ML-DFT-r2SCAN predicts that a neutral v_N center in BaSr2Al3N5 in P1, No. 1 (nitrogen chemical potential at its upper limit) has an E_form of 4.18 eV.

ML-r2SCAN+rVV10 predicts that a neutral v_K center in K2Mo3Se18 in Imm2, No. 44 (potassium chemical potential at its upper limit) has an E_form of 3.47 eV.

ML-r2SCAN+rVV10 predicts that a neutral v_Mg center in Ba2Mg15Al2 in C2/m, No. 12 (magnesium chemical potential at its upper limit) has an E_form of 0.91 eV.

ML-DFT-r2SCAN gives a neutral v_O center in CsAlO2 in R-3m, No. 166 (oxygen chemical potential at its upper limit) an E_form of 6.45 eV.

ML-DFT-r2SCAN predicts that a neutral v_N center in LiTi6Ag2N9 in Pc, No. 7 (nitrogen chemical potential at its upper limit) has an E_form of 0.82 eV.

ML-DFT-r2SCAN gives a neutral Va_O center in Ti3VO6 in Pc, No. 7 (oxygen chemical potential at its upper limit) an E_form of 5.97 eV.

ML-r2SCAN+U predicts that a neutral v_O center in NaCrSiO4 in Pnma, No. 62 (oxygen chemical potential at its upper limit) has an E_form of 5.82 eV.

ML-DFT-r2SCAN gives a neutral v_Ti center in Ti2Ga2N in P-6m2, No. 187 (titanium chemical potential at its upper limit) an E_form of 2.84 eV.

ML-DFT-r2SCAN predicts that a neutral v_Ge center in BaZn2Ge2 in I4/mmm, No. 139 (germanium chemical potential at its upper limit) has an E_form of 1.03 eV.

ML-r2SCAN+U gives a neutral v_O center in Cu11MoPt6O19 in P42/m, No. 84 (oxygen chemical potential at its upper limit) an E_form of 2.95 eV.

ML-DFT-r2SCAN predicts that a neutral v_As center in xenotime-type GdAsO4 (arsenic chemical potential at its upper limit) has an E_form of 9.95 eV.

ML-DFT-r2SCAN gives a neutral v_Ga center in Hf6Ga5Ir in Pca21, No. 29 (gallium chemical potential at its upper limit) an E_form of 2.51 eV.